Predictions of a model fitted to DFT for real and hypothetical materials (not simulated directly)

1. magnesium tantalate (No. 215): ML-DFT-r2SCAN longitudinal piezoelectric g constant maximised over direction 25 mV m/N
2. Ag1 In1 Mg1 Se3 (No. 8): ML-r²SCAN+rVV10 and r²SCAN longitudinal piezoelectric g constant maximised over direction 92 mV m/N
3. Ba1 Mn31 S25 Se7 (No. 82): ML-DFT-r2SCAN longitudinal piezoelectric g constant maximised over direction 56 mV m/N
4. Mn1 Te5 Zn4 (No. 82): ML-r²SCAN+rVV10 and PBEsol+U longitudinal piezoelectric g constant maximised over direction 5 mV m/N